Surrogate-model predictions

ML-estimated HSE06 hybrid DFT gives a defect pair of a substitutional Se impurity and interstitial F in cubic carbon in No. 227 (remark: shallow levels aren't counted) an E(1+/0) - E_VBM of 3.57 eV.
surrogate HSE06 hybrid DFT predicts that a defect pair of B on the Hf site and interstitial Ni in monoclinic hafnium(IV) oxide in No. 14 has a binding energy of the complex for neutral defects (isolated defects minus complex) of 4.15 eV.
ML-HSE06 hybrid DFT gives a defect pair of B on the Ge site and N on the Ge site in zinc blende SiGe (alloy in an ordered configuration) a binding energy of the complex for B_Ge¹⁻ + N_Ge¹⁻ → (B_Ge–N_Ge)²⁻ (isolated defects minus complex) of -0.29 eV.
ML-predicted HSE06 hybrid DFT gives a defect pair of interstitial Li and interstitial N in elemental silicon a binding energy of the complex for Li_i¹⁺ + N_i¹⁻ → (Li_i–N_i)⁰ (isolated defects minus complex) of 1.37 eV.
ML-HSE06 hybrid DFT predicts that a defect pair of Al on the Ga site and La on the Ga site in gallium monoarsenide has a binding energy of the complex for neutral defects (isolated defects minus complex) of 0.05 eV.
surrogate HSE06 hybrid DFT gives a defect pair of Ga on the O site and interstitial F in sinoite (disilicon dinitride oxide) a binding energy of the complex for neutral defects (isolated defects minus complex) of 3.95 eV.
ML-estimated HSE06 hybrid DFT gives a defect pair of interstitial C and interstitial Mn in aluminium nitride a binding energy of the complex for C_i¹⁻ + Mn_i⁰ → (C_i–Mn_i)¹⁻ (isolated defects minus complex) of 2.26 eV.
ML-estimated HSE06 hybrid DFT gives K on Ga's site next to Na on Ga's site in wurtzite GaN in P63mc a binding energy of the complex for K_Ga¹⁺ + Na_Ga⁰ → (K_Ga–Na_Ga)¹⁺ (isolated defects minus complex) of 1.81 eV.
ML-HSE06 hybrid DFT gives a defect pair of Be on the Zn site and Mg on the Zn site in monoclinic indium gallium zinc oxide in No. 10 (alloy in an ordered configuration) (remark: shallow levels aren't counted) an E_CBM - E(1+/0) of 2.67 eV.
ML-HSE06 hybrid DFT gives Sc on Si's site next to interstitial Na in 4H-SiC in P63mc a binding energy of the complex for E_F at the CBM (isolated defects minus complex) of 0.8 eV.
ML-estimated HSE06 hybrid DFT gives a defect pair of Be on the Y site and interstitial Fe in cubic yttrium sesquioxide (remark: shallow levels aren't counted) an E(1+/0) - E_VBM of 2.81 eV.
ML-predicted HSE06 hybrid DFT predicts that Lu on Al's site next to a vacancy of Al in θ-Al2O3 in C2/m (remark: shallow levels aren't counted) has an E(2+/1+) - E_VBM of 0.41 eV.
ML-predicted HSE06 hybrid DFT predicts that a defect pair of As on the B site and Re on the B site in cubic boron nitride in No. 216 (remark: shallow levels aren't counted) has an E(3+/2+) - E_VBM of 2.03 eV.
ML-HSE06 hybrid DFT predicts that a defect pair of Ga on the O site and Mg on the Zr site in monoclinic zirconium(IV) oxide in No. 14 has a binding energy of the complex for Ga_O²⁻ + Mg_Zr²⁻ → (Ga_O–Mg_Zr)⁴⁻ (isolated defects minus complex) of -0.59 eV.
ML-predicted HSE06 hybrid DFT gives C on O's site next to interstitial H in rutile SnO2 in P42/mnm a binding energy of the complex for C_O⁴⁺ + H_i¹⁺ → (C_O–H_i)⁵⁺ (isolated defects minus complex) of -1.11 eV.
ML-predicted HSE06 hybrid DFT predicts that V_Cd-mediated Nb_Cd diffusion in cadmium(II) telluride (net charge 0) has a migration barrier of 1.52 eV.
estimated HSE06 hybrid DFT gives a defect pair of Li on the In site and N on the O site in cubic diindium trioxide (remark: shallow levels aren't counted) an E(4+/3+) - E_VBM of 0.74 eV.
ML-estimated HSE06 hybrid DFT gives a defect pair of Br on the N site and O on the N site in beta-trisilicon tetranitride in No. 176 a binding energy of the complex for Br_N⁰ + O_N¹⁻ → (Br_N–O_N)¹⁻ (isolated defects minus complex) of 1.13 eV.
surrogate HSE06 hybrid DFT gives a defect pair of Ga on the Al site and Li on the Al site in rhombohedral perovskite lanthanum aluminium oxide (remark: shallow levels aren't counted) an E(2+/1+) - E_VBM of 0.19 eV.
ML-HSE06 hybrid DFT predicts that a defect pair of Al on the Zr site and a vacancy on the O sublattice in monoclinic hafnium zirconate in No. 7 (alloy in an ordered configuration) (remark: shallow levels aren't counted) has an E(2+/1+) - E_VBM of 0.67 eV.
ML-estimated r2SCAN meta-GGA predicts that Pd diffusing interstitially in α-quartz silicon(IV) oxide in No. 154 (doubly positive) has a migration barrier of 0.52 eV.
ML-estimated r2SCAN meta-GGA gives Al diffusing interstitially in zinc monoxide (singly positive) a migration barrier of 1.1 eV.
estimated HSE06 hybrid DFT predicts that a defect pair of Al on the W site and a vacancy on the W sublattice in 2H-tungsten(IV) selenide in No. 194 (remark: shallow levels aren't counted) has an E_CBM - E(1−/2−) of 0.79 eV.
ML-predicted r2SCAN meta-GGA predicts that V_Ge-mediated Se_Ge diffusion in germanium (net charge 0) has a migration barrier of 1.38 eV.